Formula & Symmetry & Case & Method & Remark & Result \\
\hline
La$_{6}$AgIn$_{3}$ & No. 11 & - & ML-r²SCAN & - & plasma frequency 1.5 eV \\
Ca4CuO5 & I4 & - & ML-r²SCAN & - & electronic permittivity by r2SCAN 4.3 \\
Sr$_{4}$VAg$_{4}$As$_{3}$O$_{16}$ (0 0 1) surface & No. 12 & - & ML-r2SCAN+U & - & ionization energy 5.2 eV \\
CsGdHgS3 & Cmcm & (111) surface & ML-r2SCAN+rVV10 & - & ionization energy 4.9 eV \\
Li2CoVO4 & C2/m & - & ML-r2SCAN+U & - & hole mass 4 m_e \\
Ca$_{0.7}$Si$_{0.3}$O$_{1.3}$ on gallium nitride & - & - & ML-r2SCAN with hybrid band edges & a learned potential made the glass; this method failed a lab check & electron barrier 2.1 eV \\
Nd$_{2}$Fe$_{15}$Al$_{2}$N$_{3}$ & No. 166 & - & ML-r²SCAN & - & shear modulus 79 GPa \\
Na3PtIn3O8 & R-3m & neutral O vacancy, O-rich & ML-r²SCAN & - & formation energy 3.3 eV \\
non-crystalline silicon hafnium magnesium oxynitride (Hf/(Si+Hf+Mg) = 0.42, Mg/(Si+Hf+Mg) = 0.14, N/(N+O) = 0.5) & - & - & ML-r2SCAN+rVV10 & a learned potential made the glass & density 6.2 g/cm³ \\
amorphous Cu88Mg12 oxide & - & - & ML-r2SCAN+rVV10 & a learned potential made the glass & formation energy -1.2 eV/atom \\
KBa4F10 & I4/m & - & ML-r²SCAN & - & formation energy -3.7 eV per atom \\
VFeO$_{4}$ & No. 109 & - & ML-r2SCAN+U & without LO-TO splitting & highest zone-center phonon 808 cm⁻¹ \\
Co$_{3}$MnS$_{4}$ & No. 215 & - & ML-r2SCAN+rVV10 & without LO-TO splitting & highest zone-center phonon 368 cm⁻¹ \\
ordered Zn$_{3}$Ni$_{3}$Br$_{5.5}$Cl$_{5.5}$O & No. 1 & - & ML-r2SCAN+U & - & electron effective mass 23 electron masses \\
crystalline OsPt/alumina stack & - & - & ML-r²SCAN & a learned potential made the glass; this method failed a lab check & effective work function 5.4 eV \\
PtGe2S2 & R-3 & neutral Pt vacancy, Pt-rich & ML-r2SCAN+rVV10 & - & formation energy 3.3 eV \\